Machine-learning estimates, not calculations

{"formula": "FePt(001) deposited on TaNi2(112)", "xc": "ML-predicted r2SCAN+rVV10", "W_sep [J/m2]": 5}
{"formula": "TaIr3(100) deposited on Gd2BiO2(001)", "xc": "ML-predicted r2SCAN+rVV10", "W_sep [J/m2]": 4.1}
{"formula": "TbHg(100) deposited on PdCu3(111)", "xc": "ML-predicted r2SCAN+rVV10", "W_sep [J/m2]": 3.1}
{"formula": "F-43m GaAs(100) on Pm-3m TlCl(100)", "xc": "ML-predicted r2SCAN+rVV10", "W_sep [J/m2]": 0.3}
{"formula": "Pm-3m YB6(111) on R-3m Bi2Te2S(0001)", "xc": "ML-predicted r2SCAN+rVV10", "remark": "this method failed a lab check: work of separation", "W_sep [J/m2]": 0.3}
{"formula": "Nb2Se(100) deposited on Ni(111)", "xc": "ML-predicted r2SCAN+rVV10", "W_sep [J/m2]": 3.1}
{"formula": "Cu(111) deposited on tetragonal BaTiO3(110)", "xc": "ML-predicted r2SCAN+rVV10", "remark": "this method failed a lab check: work of separation", "W_sep [J/m2]": 1}
{"formula": "I-42m NiSi3P4(102) on R-3c PrAlO3(10-14)", "xc": "ML-predicted r2SCAN+rVV10", "W_sep [J/m2]": 1}
{"formula": "Ga4GeO8(20-1) deposited on InS(010)", "xc": "ML-predicted r2SCAN+rVV10", "W_sep [J/m2]": 0.9}
{"formula": "LaCuOS(001) deposited on KHgF3(100)", "xc": "ML-predicted r2SCAN+rVV10", "W_sep [J/m2]": 1.4}
{"formula": "Im-3m Ta(111) on P63/mmc ScTe(10-10)", "xc": "ML-predicted r2SCAN+rVV10", "W_sep [J/m2]": 1.9}
{"formula": "bcc W(110) deposited on BaSe(100)", "xc": "ML-predicted r2SCAN+rVV10", "remark": "this method failed a lab check: work of separation", "W_sep [J/m2]": 1.1}